Approximate values from a learned model for materials that may not exist (not calculations):

When Se-Sb-Ga-Zr glass (23 at.% Sb, 13 at.% Ga and 10 at.% Zr, balance Se) is calculated with ML-DFT (r2SCAN) (remark: a learned potential made the glass), the static dielectric constant is 23.
We ran ML-HSE06+SOC on an AlxGa1−xSb (x = 0.4375)/InP heterostructure, pseudomorphic on InP(001) (remark: this method failed a lab check) and found that its CBM of the second layer relative to the first layer is -0.6 eV.
We ran ML-r2SCAN+rVV10 on R-3m PtTe(0001) on P63/mmc Lu(10-11) (remark: this method failed a lab check) and found that its separation work is 2.4 J/m2.
When Y5KS8 (space group C2/m) is calculated with ML-hybrid DFT (HSE06), the estimated E_gap is 3.0 eV.